Machine-learning estimates for known or invented materials.

[ML-r2SCAN+rVV10] (201) YIrGe surface (space group Pnma, no. 62): vacuum work function = 3.63 eV